Learned estimates of DFT results:

Cs2Li2FeAu4 (P-1)
functional: ML-r²SCAN+U
spacing of the two lowest conduction bands in the spin channel of the CBM: 0.2 eV

Al5P3Te3 (Pmm2)
functional: ML-r²SCAN+rVV10 and r²SCAN
33 component of the elastic stiffness tensor in Voigt notation: 90 GPa

Ba5SrTe6 (C2/m), temperature: 300 K
functional: ML-r²SCAN+rVV10
percent 4-phonon contribution to τ⁻¹ of heat-carrying phonons: 14

ScTa9AlPd2Au3 (Cmmm)
functional: ML-r²SCAN
Pugh's ratio B/G: 3.1

Sb(0001) on Ti-ended Ti2GaC(0001) (211 MAX structure)
functional: ML-r²SCAN+rVV10
interfacial distance: 2.3 Å

Sc8Ni2C (C2/m)
functional: ML-r²SCAN
spin polarization at E_F: 9 %

LaNi2SnP (P4/nmm)
functional: ML-r²SCAN
11 component of the elastic stiffness tensor in Voigt notation: 191 GPa

GeSeS (Fmmm)
functional: ML-r²SCAN+rVV10 and r²SCAN
Fröhlich polaron coupling constant for holes: 0.9

Li2O (111) [Fm-3m] on a MgGeP2 (001) [I-42d] substrate, coincidence cell 2
functional: ML-r²SCAN+rVV10 with HSE06 band edges
E_c(Li2O) - E_c(MgGeP2): 2.9 eV

Al0.25Ga0.75As0.5P0.5/InxAl1−xP (x = 0.3125) heterostructure, pseudomorphic on GaAs(001)
functional: ML-HSE06 + spin-orbit coupling
estimated E_g(In0.3125Al0.6875P): 2.1 eV

Cs2RuO3 (P21/m)
functional: ML-r²SCAN
average volume per atom: 23 A^3/atom

Zr2Ta2C3N (I4/mmm)
functional: ML-r²SCAN
ε_2^inter(0.5 eV): 48

Au3GeSb (C2/m)
functional: ML-r²SCAN
density of states at the Fermi level: 0.32 per eV per atom

SrNi2O3 (Immm)
functional: ML-r²SCAN
electron effective mass along c: 2.1 m0

YSCl (Pmmn)
functional: ML-HSE
refractive index n: 2.0

La2Pd2Cu (Immm)
functional: ML-r²SCAN
remark: probably metallic, and in good metals electrons carry most of the heat
minimal lattice thermal conductivity (k_min): 0.44 W/m-K

AlInSn4Pd2Au4 (R3)
functional: ML-r²SCAN
Pugh's ratio B/G: 4.2

Ag3Ga5 (Pmmn)
functional: ML-r²SCAN
reflectance at 550 nm: 81 %

Y6Mg2ON (Fm-3m)
functional: ML-r²SCAN
reflectance at 633 nm: 48 %

Nb2As2S7 (Imm2)
functional: ML-r²SCAN+rVV10 shifted to the HSE06 gap
estimated optical absorption onset relative to E_g: 0.25 eV

Cs3KLi2(PO4)2 (P1)
functional: ML-r²SCAN
max. thickness-shear k²: 1 %

Li (100) [Im-3m] grown on Pd2Ge (10-11) [P-62m], coincidence cell 2
functional: ML-r²SCAN+rVV10
Φ(Li) − Φ(Pd2Ge): -1.6 eV

Hf4BN2 (Cmcm)
functional: ML-r²SCAN
reflectance at 633 nm: 50 %

In0.8125Al0.1875Sb/In0.625Al0.375Sb on InSb(110)
functional: ML-HSE06 + spin-orbit coupling
estimated E_g(In0.8125Al0.1875Sb): 0.28 eV

NiW2O6 (C2/m)
functional: ML-r²SCAN+U
phonon contribution to the Helmholtz free energy (T = 100 K): 69 meV per atom

BaPd3GaAl (Cmcm)
functional: ML-r²SCAN
ρ × λ (best axis): 15 ×10⁻¹⁶ Ω m²

La5ON4 (Immm)
functional: ML-r²SCAN
hyperbolic spectral bandwidth Δ(ħω): 0.00 eV

Fm-3m Co2MnSi(110) on R-3m RbLaO2(10-14), fit 2
functional: ML-r²SCAN+rVV10
interface dipole (ID): 2.8 eV

Sc2AlIn10Sn3Au6 (P4/mmm)
functional: ML-r²SCAN
largest principal value of ω_p: 5.4 eV

La4PdGe (Pmmn)
functional: ML-r²SCAN
average volume per atom: 29 A^3/atom

Ba6NiPd2 (C2/m)
functional: ML-r²SCAN+rVV10
ε_2^inter(1 eV): 20

Tl3O5(OH) (Cm)
functional: ML-r²SCAN+U shifted to the HSE06 gap
absorption threshold for vertical transitions at α = 1 μm⁻¹: 1.5 eV